{"formula": "1L-MoSi2N4 contacted by PdTe2", "xc": "ML-r2SCAN+rVV10", "unrelaxed work of separation W_sep [J/m²]": 0.27}